crystal & symmetry & theory & predicted optical absorption onset relative to E$_{g}$ [eV] \\
\hline
NbLiCl$_{6}$ & C2/c & ML-r²SCAN+rVV10 shifted to the HSE06 gap & 0.10 \\
Cs3ZnCl5 & I4/mcm & ML-r²SCAN+rVV10 shifted to the HSE06 gap & 0.13 \\
AlP2 & C2/c & ML-r²SCAN shifted to the HSE06 gap & 0.65 \\
Cs$_{2}$SePdCl$_{6}$ & Fm$\bar{3}$m & ML-r²SCAN+U+rVV10 shifted to the HSE06 gap & 0.36 \\
In$_{6}$Be$_{4}$O$_{12}$Se & I$\bar{4}$3m & ML-r²SCAN shifted to the HSE06 gap & 0.01 \\
V$_{2}$SrO$_{6}$ & P6$_{3}$/mcm & ML-r²SCAN shifted to the HSE06 gap & 0.17 \\
Li2PuMnF8 & P2/m & ML-r²SCAN+U+rVV10 shifted to the HSE06 gap & 0.09 \\
HfAs$_{2}$S$_{7}$ & Fddd & ML-r²SCAN+rVV10 shifted to the HSE06 gap & 0.25 \\
V$_{3}$Tl$_{12}$Mn$_{2}$Pa$_{12}$Cl$_{51}$ & C2/m & ML-r²SCAN+U+rVV10 shifted to the HSE06 gap & 0.28 \\
Al$_{2}$MgSe$_{4}$ & I$\bar{4}$2m & ML-r²SCAN shifted to the HSE06 gap & 0.16 \\
C$_{10}$H$_{6}$Cl$_{6}$AgAs$_{2}$ & C2/c & ML-r²SCAN+rVV10 shifted to the HSE06 gap & 0.10 \\
ordered Cs$_{0.4}$K$_{0.6}$P & P4 & ML-r²SCAN+rVV10 shifted to the HSE06 gap & 0.13 \\